Surrogate-model predictions

* 2H-MoS2 [P63/mmc], F-on-S substitution paired with the Li_Mo substitutional defect at nearest-neighbour distance: ML-HSE06 binding energy at E_F = the valence band's top 1.81 eV
* HfO2 [Pca21], Ti_Hf-Ni_i pair: surrogate HSE06 pair binding energy (Ti_Hf(0) + Ni_i(+4) → Ti_Hf–Ni_i(+4)) 0.84 eV
* c-Si, nearest-neighbor pair of an extra, interstitial Na atom and a Li interstitial: ML-predicted HSE06 binding energy of the neutral pair 0 eV
* rutile GeO2, interstitial Cr next to interstitial Fe: estimated HSE06 binding energy (attraction positive) for Cr_i(0) + Fe_i(0) → Cr_i–Fe_i(0) 1 eV
* zinc-blende GaSb, Y at a site normally held by Ga in the first coordination shell of Ga on the Sb sublattice: ML-estimated HSE06 binding energy (positive if they attract) (Fermi level at the valence band's top) 0.41 eV
* zinc-blende GaAs, O on the As site paired with Se on the As site: ML-predicted HSE06 (remark: shallow levels aren't counted) +2/0 charge-state transition energy above the VBM 0.54 eV
* MgO [Fm-3m], one Al atom in place of a host Mg atom and Cl occupying one O site on neighbouring sites: ML-predicted HSE06 (remark: shallow levels aren't counted) +2/+1 thermodynamic level below the CBM 0.39 eV
* monoclinic ZrO2, first-neighbour pair formed by the Mn_i defect and substitutional Hf on the Zr site: ML-estimated HSE06 (remark: shallow levels aren't counted) energy of the +2/+1 transition above the valence band top 2.72 eV
* Al2O3 [C2/m], interstitially diffusing Fe in the +2 charge state, θ-phase: surrogate r2SCAN migration barrier 0.61 eV
* TiO2 [I41/amd], tellurium migration by the vacancy mechanism, anatase, on O's site, paired with a vacancy of O, charge +2: estimated r2SCAN migration barrier 2.42 eV
* ZB InP, Zr substituting for In next to a Li atom at an interstitial site: ML-estimated HSE06 binding energy (positive if they attract) (between neutral defects) -0.32 eV
* wurtzite AlN, nearest-neighbour pair of a single Sn atom replacing Al and Zr substituting for Al: ML-estimated HSE06 (remark: shallow levels aren't counted) -1/-2 charge-state transition energy above the VBM 5.36 eV
* β-Ga2O3, complex of interstitial copper and an extra, interstitial hydrogen atom: surrogate HSE06 fixed-charge binding energy for Cu_i(-1) + H_i(+1) → Cu_i–H_i(0) 0.97 eV
* crystalline InGaZnO4, with Ga and Zn ordered in rows, Nb_Ga-F_i complex: surrogate HSE06 binding energy (positive if they attract) (Nb_Ga(+2) + F_i(0) → Nb_Ga–F_i(+2)) 0.32 eV
* α-quartz SiO2, Nb_Si-V_O complex: estimated HSE06 complex binding energy, Nb_Si(-1) + v_O(0) → Nb_Si–v_O(-1) 1.14 eV
* wurtzite GaN [P63mc], Re on Ga's site next to interstitial Li: ML-estimated HSE06 energy lowering upon pairing, Re_Ga(-1) + Li_i(+1) → Re_Ga–Li_i(0) 0.82 eV